# Properties predicted by machine learning (not simulated directly)

When a film of TaB2 (0001) [P6/mmm] on InNbO4 (010) [P2/c] is calculated with ML-r²SCAN+rVV10 (remark: this method failed a lab check), the work of separation per unit area is 2.86 J m⁻².
We ran ML-r²SCAN+rVV10 on a film of KErTe2 (0001) [R-3m] on SiO2 (10-10) [P3221] (remark: this method failed a lab check) and found that its work of separation per unit area is 0.59 J m⁻².
We ran ML-r²SCAN+rVV10 on a film of NaLuS2 (10-14) [R-3m] on Sr4P2O (001) [I4/mmm] (remark: this method failed a lab check) and found that its work of separation per unit area is 0.79 J m⁻².
When P6/mmm TaB2(0001) on P63/mmc Ru2B3(10-10) is calculated with ML-r²SCAN+rVV10 (remark: this method failed a lab check), the work of separation per unit area is 5.40 J m⁻².
When a film of InSe (0001) [P-6m2] on Si2CN4 (100) [Aea2] is calculated with ML-r²SCAN+rVV10 (remark: this method failed a lab check), the work of separation per unit area is 0.22 J m⁻².
We ran ML-r²SCAN+rVV10 on a film of FeNi3 (100) [Pm-3m] on Fe4N (111) [Pm-3m] (remark: this method failed a lab check) and found that its work of separation per unit area is 5.14 J m⁻².
We ran ML-r²SCAN+rVV10 on Fm-3m NiSi2(111) on I4/mcm Zr2Si(001), fit 2 (remark: this method failed a lab check) and found that its work of separation per unit area is 3.68 J m⁻².
When a film of TiAl (101) [P4/mmm] on BiAlO3 (11-20) [R3c] is calculated with ML-r²SCAN+rVV10 (remark: this method failed a lab check), the work of separation per unit area is 3.21 J m⁻².
When a film of NdAlO3 (0001) [R-3c] on Ba2CaWO6 (101) [I4/m] is calculated with ML-r²SCAN+rVV10 (remark: this method failed a lab check), the work of separation per unit area is 1.70 J m⁻².
We ran ML-r²SCAN+rVV10 on a film of HfC (100) [Fm-3m] on BaAu2O4 (112) [I41/a] (remark: this method failed a lab check) and found that its work of separation per unit area is 2.89 J m⁻².
We ran ML-r²SCAN+rVV10 on a film of AlInP2 (100) [P-4m2] [zincblende (110)] on La2Hf2O7 (110) [Fd-3m] (remark: this method failed a lab check) and found that its work of separation per unit area is 1.04 J m⁻².
When a film of HfS2 (0001) [P-3m1] on ZrSi (001) [Cmcm] is calculated with ML-r²SCAN+rVV10 (remark: this method failed a lab check), the work of separation per unit area is 0.87 J m⁻².
When a film of Al (110) [Fm-3m] on KBr (100) [Fm-3m] is calculated with ML-r²SCAN+rVV10 (remark: this method failed a lab check), the work of separation per unit area is 0.26 J m⁻².
We ran ML-r²SCAN+rVV10 on I41/amd TiO2(112) on Pm-3m ZrIr3(111) (remark: this method failed a lab check) and found that its work of separation per unit area is 2.16 J m⁻².
When a film of ZnSe (110) [F-43m] on MoO2 (100) [P42/mnm] is calculated with ML-r²SCAN+rVV10 (remark: this method failed a lab check), the work of separation per unit area is 0.34 J m⁻².
When I-42d ZnCN2(110) on P21/m In6S7(100) is calculated with ML-r²SCAN+rVV10 (remark: this method failed a lab check), the work of separation per unit area is 0.51 J m⁻².
We ran ML-r²SCAN+rVV10 on Fm-3m Cu(111) on I-42m Cu2CdGeTe4(001) (remark: this method failed a lab check) and found that its work of separation per unit area is 1.29 J m⁻².
We ran ML-r²SCAN+rVV10 on Fm-3m NaH(100) on P63/mmc Ru(0001) (remark: this method failed a lab check) and found that its work of separation per unit area is 1.53 J m⁻².
We ran ML-r²SCAN+rVV10 on a film of ScSb (100) [Fm-3m] on SrGa2Te4 (010) [Cccm] (remark: this method failed a lab check) and found that its work of separation per unit area is 0.37 J m⁻².
We ran ML-r²SCAN+rVV10 on P-3m1 ThCu2P2(0001) on Pm-3m TlBr(110) (remark: this method failed a lab check) and found that its work of separation per unit area is 0.58 J m⁻².
When Pm-3m NiAl(110) on Cmcm ZrSi2(010) is calculated with ML-r²SCAN+rVV10 (remark: this method failed a lab check), the work of separation per unit area is 3.19 J m⁻².
We ran ML-r²SCAN+rVV10 on a film of Os (0001) [P63/mmc] on GaSb (100) [F-43m], fit 4 (remark: this method failed a lab check) and found that its work of separation per unit area is 2.89 J m⁻².
When a film of AlGaAs2 (112) [P-4m2] [zincblende (110)] on RbHoS2 (10-14) [R-3m] is calculated with ML-r²SCAN+rVV10 (remark: this method failed a lab check), the work of separation per unit area is 0.57 J m⁻².
When a film of NbN (10-10) [P-6m2] on W (110) [Im-3m] is calculated with ML-r²SCAN+rVV10 (remark: this method failed a lab check), the work of separation per unit area is 4.08 J m⁻².
We ran ML-r²SCAN+rVV10 on Pnnm CaCl2(100) on Imma Zn2SnO4(100) [spinel (110)] (remark: this method failed a lab check) and found that its work of separation per unit area is 1.02 J m⁻².
When a film of Co2Si (001) [Pnma] on V2MoO8 (010) [Cmm2] is calculated with ML-r²SCAN+rVV10 (remark: this method failed a lab check), the work of separation per unit area is 2.21 J m⁻².
When P63/mmc Cr2AlC(0001) on I222 Ag2BaSnS4(001) is calculated with ML-r²SCAN+rVV10 (remark: this method failed a lab check), the work of separation per unit area is 2.58 J m⁻².
We ran ML-r²SCAN+rVV10 on a film of NbP (001) [I41md] on GaSb (110) [F-43m] (remark: this method failed a lab check) and found that its work of separation per unit area is 2.65 J m⁻².
When a film of In2S3 (001) [I41/amd] on MoS2 (0001) [R3m] is calculated with ML-r²SCAN+rVV10 (remark: this method failed a lab check), the work of separation per unit area is 0.30 J m⁻².
When a film of Na2S (111) [Fm-3m] on ZnAl2S4 (100) [Fd-3m] is calculated with ML-r²SCAN+rVV10 (remark: this method failed a lab check), the work of separation per unit area is 0.41 J m⁻².
We ran ML-r²SCAN+rVV10 on P63/mmc Pt2Si3(10-10) on Pna21 BiInO3(100), fit 3 (remark: this method failed a lab check) and found that its work of separation per unit area is 1.99 J m⁻².
We ran ML-r²SCAN+rVV10 on a film of In2Si2O7 (010) [C2/m] on NbN (100) [Fm-3m] (remark: this method failed a lab check) and found that its work of separation per unit area is 1.98 J m⁻².